{"formula": "Sr2ZnNbO6", "sg": "#12", "xc": "ML-HSE06 hybrid DFT", "estimated band-gap energy [eV]": 0.00}
{"formula": "CaLuCuSe2S", "sg": "Cmcm", "xc": "ML-G0W0 with spin-orbit coupling", "estimated band-gap energy [eV]": 2.08}
{"formula": "CaHgSi", "sg": "#194", "xc": "ML-HSE06 hybrid DFT", "estimated band-gap energy [eV]": 0.00}
{"formula": "CdGaScSnP4", "sg": "#82", "xc": "ML-HSE06 hybrid DFT", "estimated band-gap energy [eV]": 2.05}
{"formula": "Cu3Te3I2Br", "sg": "C2/m", "xc": "ML-HSE06 hybrid DFT", "estimated band-gap energy [eV]": 0.99}
{"formula": "Zn3AsIF2", "sg": "#6", "xc": "ML-HSE06 hybrid DFT", "estimated band-gap energy [eV]": 1.96}
{"formula": "Ge2SeO6", "sg": "#157", "xc": "ML-HSE06 hybrid DFT", "estimated band-gap energy [eV]": 4.08}
{"formula": "RbSb3Te3Pb4S3Cl6", "sg": "#166", "xc": "ML-HSE06 hybrid DFT", "estimated band-gap energy [eV]": 1.18}
{"formula": "Fr2NaNiF6", "sg": "I4/mmm", "xc": "ML-HSE06 hybrid DFT", "estimated band-gap energy [eV]": 2.94}
{"formula": "Rb2CuY3S6", "sg": "R-3m", "xc": "ML-HSE06 hybrid DFT", "estimated band-gap energy [eV]": 2.41}
{"formula": "K2Rb3CdIn2S2Br7", "sg": "#14", "xc": "ML-HSE06 hybrid DFT", "estimated band-gap energy [eV]": 3.00}
{"formula": "Gd2Co(SeO4)2(TeO3)2", "sg": "P-1", "xc": "ML-HSE06 hybrid DFT", "estimated band-gap energy [eV]": 4.59}
{"formula": "LaRhTeO6", "sg": "#149", "xc": "ML-G0W0 with spin-orbit coupling", "estimated band-gap energy [eV]": 3.97}
{"formula": "InB4As4N", "sg": "#160", "xc": "ML-DD-r²SCANH", "estimated band-gap energy [eV]": 1.32}
{"formula": "Y3ScSe6", "sg": "#12", "xc": "ML-HSE06 hybrid DFT", "estimated band-gap energy [eV]": 1.87}
{"formula": "Cu3S2Se", "sg": "#156", "xc": "ML-HSE06 hybrid DFT", "estimated band-gap energy [eV]": 0.00}